Surrogate-model predictions

estimated HSE06 gives the 1NN complex of substitutional K on the Al site with C substituting for N in wurtzite AlN a stabilization energy of the pair in C_N(+1) + K_Al(+1) → C_N–K_Al(+2) of 3.62 eV.

surrogate HSE06 predicts that the Te_O substitutional defect as a nearest neighbour of substitutional Zn on the Si site in quartz (SiO2) in P3221 has a binding energy (positive if they attract) (Te_O(+1) + Zn_Si(-1) → Te_O–Zn_Si(0)) of 4.25 eV.

ML-HSE06 predicts that Bi on Ge's site next to Li on Ge's site in Ge-I has a binding energy of the neutral pair of 1.69 eV.

estimated HSE06 gives a nearest-neighbor pair of substitutional Y on the Ti sublattice and Si replacing an O atom in rutile TiO2 in P42/mnm an energy lowering upon pairing, Si_O(-1) + Y_Ti(-1) → Si_O–Y_Ti(-2) of -0.15 eV.

ML-HSE06 gives the nearest-neighbour pair of substitutional Mo on the Ge site and the Li-on-Ge substitution in hexagonal GeO2 a binding energy (positive if they attract) (Li_Ge(-2) + Mo_Ge(+1) → Li_Ge–Mo_Ge(-1)) of 3.52 eV.

ML-estimated HSE06 predicts that Nb replacing a Hf atom beside In substituting for Hf in monoclinic HfO2 has a neutral binding energy of 3.52 eV.

ML-HSE06 gives the Ga_O-Sc_Ga pair in β-Ga2O3 an energy gain upon Ga_O(0) + Sc_Ga(0) → Ga_O–Sc_Ga(0) of 0.07 eV.

ML-predicted HSE06 gives a complex of B on the C sublattice and H at a site normally held by C at nearest-neighbour separation in diamond a binding energy in the neutral charge state of 1.66 eV.